These calculated values have been blurred a little, so none is exact.

The unrelaxed work of separation for monolayer MoSSe (S side down) on Ti2CCl2, according to approximate r2SCAN+rVV10, is 0.20 J/m².
Method: approximate r2SCAN+rVV10; property: work of separation; structure: P-6m2 ZrTe(11-20) on C2221 Y3TaO7(110) (remark: this method failed a lab check: work of separation); value: about 1.95 J/m².
Note that the approximate HSE06 hybrid DFT migration barrier (along [0 0 1]) for Co_i diffusion in polar orthorhombic HfO2 (net charge 0, unpaired electrons: 1) is 1.85 eV.
The approximate r2SCAN meta-GGA prediction for the transition level above valence band (-1/-2) of Si on the Al site (Si_Al) in α-Al2O3 (remark: some electrons of Si_Al(-2) may be the host's own) is about 7.02 eV.
The electron barrier that approximate r2SCAN with HSE06 band edges assigns to the WSi2/BP(001) metal-semiconductor junction (remark: this method failed a lab check: a barrier's change between two contacts on one III–V crystal; this method failed a lab check: a barrier's change between two nitrides or other such compounds on Si or Ge) is about 1.3 eV.
If approximate HSE06 hybrid DFT is used for the complex formed by Cl on the S site and H in an interstitial position (Cl_S–H_i) in 2H-WS2, the resulting transition level above valence band (+2/0) is about -0.11 eV.
For a bilayer with HfSeS on top of MoSi2N4, the electron barrier from the lower sheet into the upper expected from approximate r2SCAN+rVV10 with HSE06 band edges is about -1.24 eV.
